Task: estimate the ML-r²SCAN result for a neutral O vacancy in La2CoGaO6 [Pnma] (O-rich).
Answer: energy of formation 3.95 eV

Q: What does ML-r²SCAN give for Sn3Au2Pd [R-3c, No. 167]?
A: The predicted band gap is 0.00 eV.